Machine-learning estimates, not calculations

Crystal, System, Functional, Pair binding energy at total charge -3 [eV]
α-quartz GeO2, Ga at a Ge site beside a Ba atom occupying a Ge site, ML-predicted HSE06, -1.17